Surrogate-model predictions

## m-HfO2, lanthanum substitutional on hafnium adjacent to a phosphorus substitutional on oxygen
estimated HSE06 results
binding energy of the complex (La_Hf′ + P_O^••• ⇌ (La_Hf-P_O)^••, positive if bound): 1.3 eV

## 4H-SiC (No. 186), silver substitutional on carbon adjacent to beryllium in an interstitial position
ML-predicted HSE06 results
binding energy of the complex (Ag_C′ + Be_i^× ⇌ (Ag_C-Be_i)′, positive if bound): 3.29 eV

## HfZrO4 (Pc), La on Hf's site next to interstitial Hf, an ordered alloy
ML-estimated HSE06 results
remark: shallow levels aren't counted
(+/0) CTL above the VBM: 4.56 eV